Rough figures, taken from calculations and perturbed at random

Cl on O's site next to interstitial H in α-Al2O3 was studied in approximate HSE06 (remark: a lower state of Cl_O–H_i(+3) may be missing), where its complex binding energy for total charge +3 equals 0.91 eV.